| Compound | Functional | Remark | Result |
|---|---|---|---|
| a-Si$_{0.91}$La$_{0.09}$O$_x$N$_y$ (N/(N+O) = 0.15) | ML-r2SCAN | a learned potential made the glass | formation energy per atom -2.64 eV/atom |
| Hf3Si2 on Ge(001) | ML-r2SCAN | - | specific interface energy γ$_i$ 0.77 J m⁻² |